Estimates, from a fitted model

ML-estimated fundamental band gap [eV]:
Zn(BH4)2 | 6.80
Tb1.25Nd0.75O3 [Ia-3] | 4.47
Gd0.97Eu0.03H3O3 | 5.71
Ba2P2Zn | 1.28
TiTl0.94Cu0.06S2 | 0.96
SnSe0.31S1.69 | 1.93
Cu0.3072Al0.0128Bi2Se3 | 0.67
AgDy0.47Al0.53S2 | 2.31